# Machine-learning estimates for materials that may not exist

the interface of AlSb with ZnSe0.6875Te0.3125 (substrate: InP(001)) was studied in ML-HSE06 + SOC (remark: this method failed a lab check), where its ΔEc (ZnSe0.6875Te0.3125 relative to AlSb) equals -0.28 eV.

Within ML-r2SCAN with HSE06 band edges, the VNi2Ga/Si(111) contact (remark: this method failed a lab check) is found to have a ΦBn of 0.44 eV.

Within ML-r2SCAN+rVV10, RbKSe2O3 in R-3m is found to have an estimated VBM–CBM gap of 3.16 eV.

Within ML-DFT-r2SCAN, orthorhombic ordered PdIn0.25Ga0.75 in Cmmm is found to have a bulk modulus K of 142 GPa.

a (20-1)-oriented monoclinic TbNb3C4 surface in C2/m was studied in an ML model of the study of adsorption in HSE06 (starting from r2SCAN's structures), where its HSE06 adsorption energy of O equals -0.13 eV.

CsCoMoF6 in Imma was studied in ML-r2SCAN+U, where its electron band mass equals 5.8 m₀.

Within ML-DFT-r2SCAN, monoclinic CaSeO3 in P2_1/c is found to have an optical permittivity ε_opt of 3.22.

The (110) surface of WMnO4 in I41md was studied in ML-r2SCAN+U, where its specific surface energy equals 0.80 J/m^2.